{"formula": "cubic Cu3TaS4 (100) on top of hexagonal Pm (0001)", "xc": "ML-r²SCAN+rVV10", "remark": "this method failed a lab check", "work of separation (WoS) [J m⁻²]": 2.2}
{"formula": "orthorhombic PdSe2 (001) on top of trigonal Te (10-10), fit 2", "xc": "ML-r²SCAN+rVV10", "remark": "this method failed a lab check", "work of separation (WoS) [J m⁻²]": 0.3}
{"formula": "tetragonal Zr3Ge (100) on top of monoclinic TiS3 (10-1)", "xc": "ML-r²SCAN+rVV10", "remark": "this method failed a lab check", "work of separation (WoS) [J m⁻²]": 4.0}
{"formula": "I41/amd In2S3(001) on Fm-3m NdS(100)", "xc": "ML-r²SCAN+rVV10", "remark": "this method failed a lab check", "work of separation (WoS) [J m⁻²]": 1.5}
{"formula": "tetragonal Sr2Nb5O9 (001) on top of cubic RuAl (100)", "xc": "ML-r²SCAN+rVV10", "remark": "this method failed a lab check", "work of separation (WoS) [J m⁻²]": 3.5}
{"formula": "hexagonal Na3Sb (0001) on top of chalcopyrite CaGeN2 (100)", "xc": "ML-r²SCAN+rVV10", "remark": "this method failed a lab check", "work of separation (WoS) [J m⁻²]": 1.1}
{"formula": "hexagonal WC (10-10) on top of orthorhombic YF3 (010)", "xc": "ML-r²SCAN+rVV10", "remark": "this method failed a lab check", "work of separation (WoS) [J m⁻²]": 0.4}
{"formula": "AuCu3-type TmIn3 (111) on top of cubic LaTe (100)", "xc": "ML-r²SCAN+rVV10", "remark": "this method failed a lab check", "work of separation (WoS) [J m⁻²]": 1.1}